These calculated values have been blurred a little, so none is exact

Compound & Space group & System & Functional & Remark & Result \\
\hline
alpha-quartz SiO2 & - & N_O-Ga_Si complex & approximate HSE & the host may rearrange around Ga_Si–N_O(+3); Ga_Si–N_O(+3) may not be converged & E_bind for Fermi level at the valence band maximum (isolated defects minus complex) 4.13 eV \\
monoclinic ZrO2 & P21/c & N on O's site next to Sr on Zr's site & approximate HSE & - & E_bind for (N_O–Sr_Zr)^3- formed from N_O^- + Sr_Zr^2- (isolated defects minus complex) -0.24 eV \\
θ-Al2O3 & C2/m & N on O's site next to interstitial H & approximate HSE & - & E_bind for (N_O–H_i)^0 formed from N_O^- + H_i^+ (isolated defects minus complex) 2.14 eV \\
monoclinic HfO2 & - & W_Hf-Sc_Hf complex & approximate HSE & - & E_bind for (Sc_Hf–W_Hf)^2- formed from Sc_Hf^- + W_Hf^- (isolated defects minus complex) -0.5 eV \\
4H-SiC & P63mc & Si on C's site next to a vacancy of C & approximate HSE & Si_C–v_C(-2) can rearrange into a lower defect; Si_C–v_C can rearrange into a lower defect & E_bind for Fermi level at the conduction band minimum (isolated defects minus complex) 1.18 eV \\
diamond (C) & - & O_C-Ge_C complex & approximate HSE & - & E_bind for (Ge_C–O_C)^2- formed from Ge_C^0 + O_C^2- (isolated defects minus complex) 3.23 eV \\
wurtzite GaN & P63mc & Ca on Ga's site next to Li on Ga's site & approximate HSE & - & E_bind for (Ca_Ga–Li_Ga)^3- formed from Ca_Ga^- + Li_Ga^2- (isolated defects minus complex) -1.13 eV \\